A fitted model's guesses for known or invented materials.

KHMo2O6 (#2) by ML-r2SCAN → formation enthalpy -2.02 eV per atom
I4/mmm Pt2Si(101) on Imma Zn2SnO4(010) [spinel (110)] by ML-r2SCAN+rVV10 with HSE06 band edges (remark: this method failed a lab check) → φ_Bn 0.80 eV
tetragonal Cu2ZnGeS4(001)/cubic ZnAl2O4(110) interface by ML-r2SCAN+rVV10 with HSE06 band edges → valence band offset ΔE_v (positive if lower in the substrate) 2.97 eV
Cs2CoHfO4 (I-4) by ML-r2SCAN+U → formation enthalpy -2.34 eV per atom
CsH2PO3 (#14) by ML-r2SCAN and r2SCAN+rVV10 → ε_s 5.47
K5Bi2 (#15) by ML-r2SCAN → predicted band-gap energy 0.00 eV
Na2Be2O3 (I-4) by ML-r2SCAN → m_h* 4.1 m0
Ag3In/3C-SiC(001) by ML-r2SCAN with HSE06 band edges (remark: this method failed a lab check) → φ_Bn 0.50 eV
Al0.125Ga0.875As0.5625Sb0.4375/GaP on InP(001) by ML-HSE06 + spin-orbit coupling (remark: this method failed a lab check) → valence band offset ΔE_v (positive if lower in the second layer) 0.35 eV
CuZn2HgS4 (#164) by ML-r2SCAN (remark: without LO-TO splitting) → highest optical phonon frequency at Γ 352 cm-1
Sr18Ga6Te3P2O38 (#6) by ML-HSE06 → predicted band-gap energy 2.87 eV
SrCu3Ir4O12(100) slab (#204) by ML-r2SCAN → surface energy γ 1.55 J/m²